Estimates from a network trained on simulations for possibly hypothetical materials (not simulated directly).

Crystal & Theory & Remark & ΔE$_f$ [eV atom⁻¹] \\
\hline
amorphous Ta$_{13}$Ge$_{29}$S$_{58}$ & ML-r²SCAN+rVV10 & a learned potential made the glass & -0.4 \\
amorphous Hf$_{0.42}$Ba$_{0.4}$Y$_{0.18}$O$_{0.755}$N$_{0.503}$ & ML-r²SCAN+rVV10 & a learned potential made the glass & -2.6 \\